Approximate values: calculated results with some random noise added.

Using approximate HSE06, we find that the E_bind for neutral pair from neutral constituents (positive means attraction) for a complex of Mg on the Ga site and Zn on the Ga site (Mg_{Ga}–Zn_{Ga}) in GaN is about 0.2 eV.
Modelling a complex of C on the Ga site and the N vacancy (C_{Ga}–V_{N}) in GaN (remark: C_Ga–v_N can rearrange into a lower defect) with approximate HSE06, one finds that the E_bind for neutral pair from neutral constituents (positive means attraction) is about 1.67 eV.
With approximate HSE06, the E_bind for neutral pair from neutral constituents (positive means attraction) for Be on Ga's site next to Si on Ga's site in beta-Ga2O3 (C2/m) is 3.0 eV.
According to approximate HSE06, the E_bind for neutral pair from neutral constituents (positive means attraction) for Sn on Ga's site next to Sn on Ga's site in β-Ga2O3 (C2/m) equals -0.45 eV.
The predicted E_bind for neutral pair from neutral constituents (positive means attraction) for a complex of Ti on the Si site and the N vacancy (Ti_{Si}–V_{N}) in beta-Si3N4, using approximate HSE06, is 2.6 eV.
Going by approximate HSE06, the E_bind for neutral pair from neutral constituents (positive means attraction) for a complex of substitutional Si and F in an interstitial position (Si_{Ge}–F_{i}) in Ge should be about 0.26 eV.
When a complex of C on the O site and Sc on the Zr site (C_{O}–Sc_{Zr}) in m-ZrO2 is treated with approximate HSE06, the E_bind for neutral pair from neutral constituents (positive means attraction) is 2.61 eV.
The approximate HSE06 number for the E_bind for neutral pair from neutral constituents (positive means attraction) of a complex of a Ga-on-As antisite defect and a Ga-on-As antisite defect (Ga_{As}–Ga_{As}) in GaAs is about 0.5 eV.
Approximate HSE06 | Ge on Ga's site next to S on O's site in β-Ga2O3 (C2/m) | E_bind for neutral pair from neutral constituents (positive means attraction) | about -0.29 eV
The E_bind for neutral pair from neutral constituents (positive means attraction) that approximate HSE06 assigns to a complex of La on the Hf site and Ta on the Hf site (La_{Hf}–Ta_{Hf}) in HfZrO4 (No. 7, long-range-ordered alloy) is about 4.44 eV.
The predicted E_bind for neutral pair from neutral constituents (positive means attraction) for a complex of Sc on the Hf site and the O vacancy (Sc_{Hf}–V_{O}) in HfZrO4 (No. 7, long-range-ordered alloy), using approximate HSE06, is about 3.71 eV.
In this work, the E_bind for neutral pair from neutral constituents (positive means attraction) for a complex of Ga on the Al site and H in an interstitial position (Ga_{Al}–H_{i}) in theta-Al2O3 (No. 12) at the approximate HSE06 level is -0.07 eV.
The approximate HSE06 result for the E_bind for neutral pair from neutral constituents (positive means attraction) of C on N's site next to C on N's site in BN (F-43m) is about 1.4 eV.
In this work, the E_bind for neutral pair from neutral constituents (positive means attraction) for a complex of N on the O site and F in an interstitial position (N_{O}–F_{i}) in bixbyite In2O3 (No. 206) (remark: N_O–F_i(0) can rearrange into a lower defect; the host may rearrange around N_O–F_i(0); N_O–F_i can rearrange into a lower defect; F_i can rearrange into a lower defect) at the approximate HSE06 level is about 1.18 eV.
In approximate HSE06, the E_bind for neutral pair from neutral constituents (positive means attraction) associated with a complex of C on the O site and the O vacancy (C_{O}–V_{O}) in HfZrO4 (No. 7, long-range-ordered alloy) is 3.3 eV.
The approximate HSE06 number for the E_bind for neutral pair from neutral constituents (positive means attraction) of a complex of S on the C site and Ti on the Si site (S_{C}–Ti_{Si}) in 4H-SiC (No. 186) is 1.4 eV.
Modelling Y on Hf's site next to Y on Zr's site in HfZrO4 (Pc, an ordered alloy) with approximate HSE06, one finds that the E_bind for neutral pair from neutral constituents (positive means attraction) is about 1.22 eV.
Estimated E_bind for neutral pair from neutral constituents (positive means attraction) for C on Si's site next to interstitial N in diamond cubic Si (Fd-3m) (approximate HSE06): about 0.58 eV.
